ML estimates for real and hypothetical materials (not calculations).

Calculations on SnCoSb₂ [I4̄2d] with ML-r2SCAN+rVV10 yield a ΔE_f of 0.12 eV atom⁻¹.

Calculations on CrRb₃Br₆ [R3̄c] with ML-r2SCAN+U+rVV10 yield an effective mass of holes of 6.4 m₀.

Calculations on Nd₄Li₅Si₄O₁₆F [P1̄] with ML-r2SCAN, quasi-harmonic to first order yield a mean linear thermal expansion coefficient at 300 K from r2SCAN of 11.0 ppm/K.

Calculations on Cu-site Ni (Ni_Cu) in Zn₂Cu₂Ca₃As₄ [P3̄m1] (in the growth that favours it most) with ML-r2SCAN with HSE06 band edges (remark: further charges may be stable) yield a defect formation energy at mid-gap of 0.38 eV.

With ML-r2SCAN meta-GGA, we obtain for Y₃PtCa₂ [P6₃/mmc] a plasma energy ħω_p of 1.95 eV.

With ML-r2SCAN+rVV10, we obtain for C2/c BeP2(11-1) on F-43m InAs(100) (remark: this method failed a lab check) a work of separation of 1.09 J m⁻².

With ML-r2SCAN meta-GGA, we obtain for Sn₄Pd₂Ni₂Zr₂Hf [Pm] a plasma energy ħω_p of 1.96 eV.

Calculations on P3221 SiO2(10-10) on C2221 Y3TaO7(010) with ML-r2SCAN+rVV10 with HSE06 band edges yield a valence-band edge of SiO₂ above that of Y₃TaO₇ of -2.30 eV.

Calculations on PtBi₂MgDyIO₇ [P1̄] with ML-r2SCAN meta-GGA yield an electron effective mass m* of 0.69 m₀.

Calculations on YCa₄Ra₂B₆S₁₂O₃ [Pmmn] with ML-r2SCAN meta-GGA yield an estimated E_g of 0.00 eV.

With ML-r2SCAN with hybrid band edges, we obtain for a-Sr₀.₇Lu₀.₃O₁.₁₅ deposited on 4H-SiC (remark: a learned potential made the glass; this method failed a lab check) a CBO (Sr₀.₇Lu₀.₃O₁.₁₅ relative to 4H-SiC) of -0.51 eV.

Calculations on a (101̄0) slab of Ca₃AsP₂ [P6̄2m] with ML-r2SCAN+rVV10 yield an E_surf of 1.10 J m⁻².

With ML-r2SCAN meta-GGA, we obtain for BeMn on an a-HfSiO₄ substrate (remark: a learned potential made the glass; this method failed a lab check) an effective gate work function φ_m,eff of 4.05 eV.

Calculations on the Sb(0001)–h-BN monolayer interface with ML-r2SCAN+rVV10 with HSE06 band edges (remark: this method failed a lab check) yield a Φ_Bn of 3.09 eV.

With ML-r2SCAN meta-GGA, we obtain for a stack with a mixed oxide of boron (50%) and titanium (50%) between amorphous SiO₂ and amorphous HfO₂ (remark: a learned potential made the glass; this method failed a lab check; the HfO2 is largely crystalline) a ΔV_th of -0.112 V.

Calculations on a (0 0 1) slab of Al₂Pt₂Y [I4/mmm] with ML-r2SCAN meta-GGA yield a work function φ of 3.11 eV.